Surrogate-model predictions

We ran ML-estimated r²SCAN+rVV10 on a V(110) [Im-3m]/WB(112) [I4_1/amd] stack and found that its interfacial work of separation is 5.99 J m-2.